The numbers that follow are not calculations or measurements: all are machine-learned estimates of what the specified method would give. Some random noise has been added.

Applied to the TaS2/Si(100) heterointerface hosting Sn occupying one Si site (remark: an idealized interface), ML-predicted DFT-r2SCAN gives the interface segregation energy (lowest-energy interface site minus semiconductor bulk site) as -0.7 eV.
Note that the ML-predicted DFT-r2SCAN best-site segregation energy (interface minus semiconductor interior) for a single F interstitial placed at the PdSi (MnP type)-on-Ge(100) interface (remark: an idealized interface) is -1.2 eV.
The segregation energy (negative when the best interface site is more stable than a site inside the semiconductor) obtained with ML-predicted DFT-r2SCAN for Pt3Si on SiGe(110) with the Bi-on-Si substitution at the interface (remark: an idealized interface) is about -1.6 eV.
The best-site segregation energy (interface minus semiconductor interior) that ML-predicted DFT-r2SCAN assigns to one Ni atom in an interstitial position at the interface that Si(100) forms with CuSe2 (remark: an idealized interface) is -0.6 eV.
With the ML-predicted DFT-r2SCAN functional, the energy of segregation (dopant at the optimal interface site minus dopant in the semiconductor) for a substitutional In atom sitting between the CaAl2 film and the Si(100) surface (remark: an idealized interface) works out to about -1.7 eV.
For the segregation energy per dopant atom of one As atom in place of a host Si atom sitting between the Ru2Si (Co2Si type) film and the SiGe(110) surface (remark: an idealized interface), ML-predicted DFT-r2SCAN yields about -0.81 eV.
ML-predicted DFT-r2SCAN bulk-to-interface segregation energy for a single Se atom replacing Si in the interfacial region of LaTe/SiGe(100) (remark: an idealized interface): about -1.20 eV.
The ML-predicted DFT-r2SCAN functional places the segregation energy (minimum dopant energy over interface sites minus its energy within the semiconductor) for substitutional B at the interface of Si(100) with an overlayer of Lu (remark: an idealized interface) at -1.24 eV.
The ML-predicted DFT-r2SCAN value of the bulk-to-interface transfer energy (dopant energy at the best interface site minus that in the semiconductor) for the Hf5Ge3 (Mn5Si3 type)/SiGe(100) heterointerface hosting an extra B atom between lattice sites (remark: an idealized interface) is -3.6 eV.
For a substitutional Si atom located at the Ge(100)/Cr boundary (remark: an idealized interface), the interface segregation energy at the ML-predicted DFT-r2SCAN level of theory is -0.07 eV.
The interface segregation energy (referenced to the dopant inside the semiconductor, negative if the best interface site attracts it) for Cl at an interstitial site at the interface of amorphous TiZrO4 on Ge(100) (remark: an idealized interface; a learned potential made the glass), according to ML-predicted DFT-r2SCAN, is -2.23 eV.
In the ML-predicted DFT-r2SCAN description of the Ag interstitial at the Si(111) face beneath a layer of Pd (remark: an idealized interface), the bulk-to-interface segregation energy is -1.6 eV.
For the interfacial dopant segregation energy for Al on the Si sublattice at the boundary between Si(110) and a film of CoSi2 (remark: an idealized interface), the ML-predicted DFT-r2SCAN value is -1.13 eV.
Evaluating the solute segregation energy (energy with the dopant at its preferred interface site less that with it in the semiconductor) for the Be-on-Si substitution placed at the ZrSi2-on-Si(110) interface (remark: an idealized interface) with ML-predicted DFT-r2SCAN gives -1.69 eV.
